Machine-learning estimates, not calculations

estimated HSE06 run on Si-I, manganese interstitial paired with an O_i interstitial finished: stabilization energy of the pair in Mn_i(+2) + O_i(0) → Mn_i–O_i(+2) = 0.62 eV
ML-predicted HSE06 run on monoclinic HfO2 (P21/c), C_i interstitial beside Ba substituting for Hf (remark: shallow levels aren't counted) finished: 0/-1 ionization level above the VBM = 3.38 eV
ML-estimated r2SCAN run on SiC, As_C + V_C complex with charge +1, 4H finished: activation energy for migration = 4.22 eV
ML-estimated HSE06 run on wurtzite ZnO, substitutional C on the O site as a nearest neighbour of a single N atom replacing O (remark: shallow levels aren't counted) finished: +1/-1 transition level relative to the CBM (downward) = 0.57 eV
ML-HSE06 run on α-quartz SiO2, nearest-neighbor pair of Nb in place of one Si atom and Hf at a Si site finished: fixed-charge binding energy for Hf_Si(0) + Nb_Si(+1) → Hf_Si–Nb_Si(+1) = 0.13 eV
ML-estimated HSE06 run on β-Si3N4 (P63/m), C on N's site next to Sc on Si's site finished: binding energy for C_N(-1) + Sc_Si(-1) → C_N–Sc_Si(-2) = -1.3 eV
estimated r2SCAN run on YOF (R-3m), +3 state of Nb interstitial, rhombohedral finished: migration energy = 2.05 eV
surrogate HSE06 run on hexagonal La2O3, single C interstitial directly beside a single La vacancy (remark: shallow levels aren't counted) finished: energy of the -1/-3 transition above the valence band top = 3.89 eV
surrogate HSE06 run on α-Al2O3 (R-3c), B_Al-N_O complex finished: binding energy for B_Al(0) + N_O(+3) → B_Al–N_O(+3) = 2.76 eV
surrogate HSE06 run on bulk 2H-MoS2, nearest-neighbor pair of a nitrogen interstitial and fluorine on the sulfur site (remark: shallow levels aren't counted) finished: 0/-1 level relative to the VBM = 1.13 eV
surrogate r2SCAN run on LaAlO3, H interstitial in the -1 charge state, rhombohedral finished: hopping barrier for long-range diffusion = 0.94 eV
estimated HSE06 run on rutile SnO2, Ca on Sn's site next to Si on O's site (remark: shallow levels aren't counted) finished: location of ε(+4/+2) above the valence band edge = 1.58 eV
estimated HSE06 run on BN (F-43m), vacant B site with substitutional Ca on the B site as its nearest neighbour (remark: shallow levels aren't counted) finished: transition level above valence band (-3/-4) = 4.61 eV
ML-predicted HSE06 run on zinc-blende SiGe (F-43m), Sn on Ge's site next to Zn on Si's site, an ordered alloy (remark: shallow levels aren't counted) finished: ε(0/-1) − E_V = 0.17 eV
ML-predicted r2SCAN run on Cu (Fm-3m), C_Cu-V_Cu pair, fcc finished: rate-limiting migration barrier = 0.97 eV
estimated HSE06 run on zircon, ZrSiO4, interstitial Zn atom in charge state +2 finished: migration barrier = 0.1 eV
surrogate HSE06 run on zinc-blende GaAs (F-43m), interstitial K and Sn at a site normally held by Ga side by side finished: energy lowering upon pairing, Sn_Ga(+1) + K_i(+1) + 2 e⁻ → Sn_Ga–K_i(0) = -0.07 eV
ML-estimated HSE06 run on wurtzite BeO, Sb substituting for Be and one C atom in place of a host O atom side by side (remark: shallow levels aren't counted) finished: thermodynamic +1/0 level above the valence band = 4.56 eV
ML-predicted r2SCAN run on rutile TiO2, Cr atom at an interstitial site, q = +2 finished: diffusion barrier = 1.19 eV
estimated HSE06 run on zinc-blende AlAs, Ge substituting for Al adjacent to the Zr-on-Al substitution finished: binding energy for E_F pinned at mid-gap = -0.29 eV
ML-HSE06 run on c-In2O3, Fe on In's site next to interstitial Cr finished: binding energy (positive if they attract) (between neutral defects) = 1.17 eV
ML-estimated HSE06 run on monoclinic ZrO2, Se_O-O_i complex finished: Fermi-level-dependent binding energy at the host's own trapped hole's level = 0.47 eV
surrogate HSE06 run on orthorhombic Si2N2O, nearest-neighbour pair of Mg occupying one Si site and substitutional In on the Si site finished: complex binding energy, In_Si(-1) + Mg_Si(-1) → In_Si–Mg_Si(-2) = -0.34 eV
ML-estimated HSE06 run on In0.5Ga0.5As, with In and Ga in alternate (001) planes (the real alloy is mostly random), Mg on In's site next to Zn on Ga's site (remark: shallow levels aren't counted) finished: ε(-1/-2) − E_V = 0.21 eV